Machine-learning estimates, not calculations

## monoclinic HfO2 [P21/c], defect pair of tellurium at the oxygen position and interstitial fluorine (Te_{O}–F_{i})
ML-predicted DFT-HSE06 results
binding energy (positive if they attract) (Te_O(+2) + F_i(-1) → Te_O–F_i(+1)): 1.93 eV

## wurtzite GaN [P63mc], defect pair of interstitial chromium and interstitial copper (Cr_{i}–Cu_{i})
estimated DFT-HSE06 results
remark: shallow levels aren't counted
transition level above valence band (+2/+1): 2.11 eV

## monoclinic ZrO2, aluminum interstitial migration, +1 charge state
ML-DFT-r2SCAN results
migration barrier: 2.43 eV

## hexagonal La2O3, defect pair of carbon at the lanthanum position and a lanthanum vacancy defect (C_{La}–Vac_{La})
estimated DFT-HSE06 results
remark: shallow levels aren't counted
transition level below conduction band (-4/-6): 0.85 eV

## zinc-blende BAs, antimony interstitial migration, -1 charge state
estimated DFT-HSE06 results
migration barrier: 1.68 eV

## ZB GaAs, defect pair of fluorine at the arsenic position and selenium at the arsenic position (F_{As}–Se_{As})
ML-predicted DFT-HSE06 results
binding energy (positive if they attract) (Fermi level at the valence band's top): -0.37 eV

## tetragonal SrTiO3, Vac_{O}-mediated Te_{O} diffusion, +2 charge state
estimated DFT-r2SCAN results
migration barrier: 1.53 eV

## 4H-SiC, Vac_{Si}-mediated F_{Si} diffusion, -1 charge state
estimated DFT-r2SCAN results
migration barrier: 6.15 eV

## tetragonal rutile SnO2, defect pair of nitrogen at the oxygen position and yttrium at the tin position (N_{O}–Y_{Sn})
surrogate DFT-HSE06 results
binding energy (positive if they attract) (N_O(+2) + Y_Sn(-1) → N_O–Y_Sn(+1)): 1.39 eV

## rutile TiO2 [P42/mnm], defect pair of chlorine at the oxygen position and a titanium vacancy defect (Cl_{O}–Vac_{Ti})
estimated DFT-HSE06 results
binding energy (positive if they attract) (between neutral defects): 3.27 eV

## B4 ZnO, defect pair of carbon at the zinc position and interstitial vanadium
surrogate DFT-HSE06 results
binding energy (positive if they attract) (Fermi level at the valence band's top): -1.01 eV

## HfZrO4 [Pc], defect pair of calcium at the hafnium position and an oxygen interstitial (Ca_{Hf}–O_{i}), an ordered alloy
surrogate DFT-HSE06 results
binding energy (positive if they attract) (Ca_Hf(-2) + O_i(-2) → Ca_Hf–O_i(-4)): 0 eV

## ZrSiO4 [I41/amd], defect pair of hafnium at the silicon position and magnesium at the silicon position (Hf_{Si}–Mg_{Si})
estimated DFT-HSE06 results
remark: shallow levels aren't counted
transition level above valence band (0/-2): 1.62 eV

## diamond cubic Si [Fd-3m], C on Si's site next to interstitial Co
ML-predicted DFT-HSE06 results
remark: shallow levels aren't counted
transition level above valence band (+1/0): 0.9 eV

## theta-Al2O3 [C2/m], defect pair of chlorine at the oxygen position and indium at the aluminum position (Cl_{O}–In_{Al})
surrogate DFT-HSE06 results
binding energy (positive if they attract) (Fermi level at mid-gap): 0.14 eV

## hafnon (HfSiO4), defect pair of tellurium at the oxygen position and interstitial vanadium
surrogate DFT-HSE06 results
remark: shallow levels aren't counted
transition level above valence band (+6/+5): 0.12 eV